Machine-learning estimates, not calculations

β-Si3N4 in P63/m, nearest-neighbor pair of Mg on the Si site and Ca in place of one Si atom; ML-predicted HSE06; association energy for Ca_Si(0) + Mg_Si(0) → Ca_Si–Mg_Si(0): 1.92 eV
HfZrO4 in Pc, nearest-neighbor pair of germanium at a zirconium site and boron in place of one hafnium atom, an ordered alloy; ML-estimated HSE06; binding energy (attraction positive) for B_Hf(0) + Ge_Zr(+1) → B_Hf–Ge_Zr(+1): 0.76 eV
cubic yttrium oxide in No. 206, defect pair of a Hf-on-Y substitution and vanadium in an interstitial position; ML-HSE06; binding energy of the complex for Hf$_{Y}$ (q = -1) + vanadium$_{i}$ (q = -1) ⇌ (Hf$_{Y}$–vanadium$_{i}$) (q = -2) (positive = bound): 0.58 eV
α-Al2O3, F on O's site next to Sr on Al's site; ML-predicted HSE06; binding energy with the Fermi level at mid-gap: 1.1 eV
zinc-blende GaAs, Ge_Ga-C_i pair; estimated HSE06; binding energy (positive if they attract) (Ge_Ga(+1) + C_i(0) → Ge_Ga–C_i(+1)): 0.24 eV
zinc-blende ZnS, single Cl atom replacing S paired with a single Li interstitial at nearest-neighbour distance; ML-HSE06; binding energy (positive if they attract) (between neutral defects): 1.16 eV
cuprite (Cu2O), Nb in place of one Cu atom beside a C atom occupying a Cu site; surrogate HSE06; binding energy of the pair in charge state +3: -0.48 eV
α-quartz SiO2, 1NN complex of O at an interstitial site with the Be_Si substitutional defect; ML-HSE06; association energy for Be_Si(-1) + O_i(0) → Be_Si–O_i(-1): 2.16 eV
CuAu-I ordered InGaAs2 in P-4m2, complex of Mg replacing an In atom and Y substituting for In, an ordered alloy; ML-estimated HSE06; binding energy (positive if they attract) (Fermi level at the conduction band's bottom): -0.02 eV
alpha-SnO, Zn_Sn-H_i pair; ML-HSE06; binding energy, neutral complex from neutral partners: 0.85 eV
rutile SnO2, complex of substitutional beryllium on the tin sublattice and a manganese atom at an interstitial site; ML-HSE06; defect-pair binding energy for Be_Sn(-1) + Mn_i(+3) → Be_Sn–Mn_i(+2): 4.05 eV
monoclinic HfO2, single Cu atom replacing Hf adjacent to Lu occupying one Hf site; estimated HSE06; complex binding energy with E_F at the conduction band's bottom: -0.43 eV